formula; space group; method; total (electronic + ionic) dielectric constant
Ni7CaO14; #147; ML-r²SCAN+U and HSE06; 11